formula; space group; system; theory; remark; result
Ta2GaGe5; P4/mmm; -; ML-GGA-PBEsol; -; resistivity ρ at 300 K 24.1 micro-ohm cm
SrNpPO6; P312; -; ML-HSE06 hybrid DFT; -; predicted energy band gap 2.85 eV
GaFeCo; Cmmm; -; ML-r2SCAN meta-GGA; -; shear modulus of elasticity 78 GPa
CuRu/ZrO2 stack; -; -; ML-r2SCAN meta-GGA; "a learned potential made the glass; this method failed a lab check"; effective work function (EWF) 4.20 eV
Pt3Sn(111)/fluorite-type SrF2(110); -; -; ML-r2SCAN+rVV10; this method failed a lab check; work of separation (WoS) 0.54 J/m^2
amorphous silicon aluminum magnesium zirconium oxynitride (Al/(Si+Al+Mg+Zr) = 0.26, Mg/(Si+Al+Mg+Zr) = 0.25, Zr/(Si+Al+Mg+Zr) = 0.2, N/(N+O) = 0.5); -; -; ML-r2SCAN meta-GGA; a learned potential made the glass; static dielectric constant 12.7
a-In0.62Se0.38; -; -; ML-r2SCAN+rVV10; a learned potential made the glass; E-modulus 36.4 GPa
TiO2(101) [I41/amd]/CdTe(111)B [F-43m]; -; -; ML-r2SCAN+rVV10; this method failed a lab check; work of interfacial separation 0.41 J/m^2
(100) Pd7GeO16 surface; Immm; from the bulk band edges; ML-HSE06 hybrid DFT; -; E_vac − E_VBM 8.19 eV
HfSe2 monolayer in contact with Cu3Au(111); -; -; ML-r2SCAN+rVV10 with HSE06 band edges; this method failed a lab check; n-type Schottky barrier 0.19 eV
a-Ta0.58Hf0.3Nb0.12O2.35; -; -; ML-r2SCAN+rVV10; a learned potential made the glass; E-modulus 100 GPa
Zr2TiBeB5; I41/amd; -; ML-r2SCAN meta-GGA; -; resistivity ρ at 300 K 10.7 micro-ohm cm
In0.1875Ga0.8125As0.625Sb0.375–In0.3125Al0.6875As0.375Sb0.625 heterointerface, (001) orientation, at the in-plane lattice constant of GaAs; -; -; ML-HSE06 + spin-orbit coupling; this method failed a lab check; valence band offset Ev(In0.1875Ga0.8125As0.625Sb0.375) − Ev(In0.3125Al0.6875As0.375Sb0.625) -0.01 eV
Cr; P63/mmc; isolated Zr solute atom; ML-r2SCAN meta-GGA; -; enthalpy of solution from the pure element 1.39 eV
Ag2ScInS4; P2/m; neutral Sc vacancy, Sc-rich; ML-r2SCAN meta-GGA; -; E_f 7.72 eV
amorphous SiO2/HfO2 with an oxide layer of 50% Eu and 50% Rb; -; -; ML-r2SCAN meta-GGA; "a learned potential made the glass; this method failed a lab check; the HfO2 is largely crystalline"; gate threshold voltage shift -1.302 V